Estimates, from a fitted model

# ML-estimated band gap energy [electronvolts]; ML-estimated highest phonon frequency [wavenumbers]; ML-estimated atomic volume [Å³]; ML-estimated linear coefficient of thermal expansion [ppm/K]
Na2Cd3Sn2O8: 3.08 603 12.6 13.7
Na1.92Li0.08RuO3: 0.31 642 11.4 18.7
KNbS2O7: 3.73 1123 14.9 24.1
Nd3Si3O10F: 6.61 1043 13.0 9.1
Cs2Hg6Se0.7S6.3: 1.48 331 28 18.5
Ba1.5Sr0.5ZnWO6: 3.63 834 13.3 11.5
P213 InSbSe: 1.01 211 30 13.8
Al2TeI2O11: 4.08 926 13.6 16.3
TbFO: 6.40 495 13.5 12.6
Bi2Se2.89S0.11: 0.51 198 28 15.4
Sm2MnGe2S6O: 2.29 522 21 9.4
In2PSb: 0.58 313 29 5.3
K2HgSe2: 2.38 211 32 28.0
CsKCl2: 8.18 144 35 40.4
AsNO5: 3.67 1574 12.7 15.9
Fm-3m TiFe2Si0.95Ge0.05: 0.40 357 11.6 8.5